Compound, Theory, Result
I4/mmm SrO2(001) on Fm-3m CrN(100), ML-r2SCAN+rVV10 with HSE06 band edges, valence band offset (SrO2 relative to CrN) -1.39 eV
"YSF(0001) deposited on PbSe(100), fit 2", ML-r2SCAN+rVV10 with HSE06 band edges, valence band offset (YSF relative to PbSe) -1.96 eV
"HgCdTe2(100) [zincblende (110)] deposited on MgO(100), fit 2", ML-r2SCAN+rVV10 with HSE06 band edges, valence band offset (HgCdTe2 relative to MgO) 1.53 eV
Ibam SiS2(010) on P-4m2 AlInAs2(100) [zincblende (110)], ML-r2SCAN+rVV10 with HSE06 band edges, valence band offset (SiS2 relative to AlInAs2) -1.77 eV
ZnSe(110) deposited on AlSb(110), ML-r2SCAN+rVV10 with HSE06 band edges, valence band offset (ZnSe relative to AlSb) -1.19 eV
trigonal La2O3(01-11) deposited on Cu2ZnSnS4(100), ML-r2SCAN+rVV10 with HSE06 band edges, valence band offset (La2O3 relative to Cu2ZnSnS4) -1.32 eV
Fm-3m AgBr(110) on P-4m2 InGaAs2(100) [zincblende (110)], ML-r2SCAN+rVV10 with HSE06 band edges, valence band offset (AgBr relative to InGaAs2) -1.15 eV
Ge(100) deposited on FeSi(100), ML-r2SCAN+rVV10 with HSE06 band edges, valence band offset (Ge relative to FeSi) 0.71 eV